# Neural-network predictions (not calculations)

Compound & Symmetry & Theory & Remark & Result \\
\hline
Ba2CuAlSe4(100) surface & I-4 & ML-r²SCAN & - & ionization energy 4.7 eV \\
Co2BC & Amm2 & ML-r²SCAN & - & shear modulus 116 GPa \\
film of Y2Au on GaN(10-10) & - & ML-r2SCAN with HSE06 band edges & this method failed a lab check & electron barrier 0.9 eV \\
BeZrO3 & R-3 & ML-r²SCAN & - & bulk modulus 182 GPa \\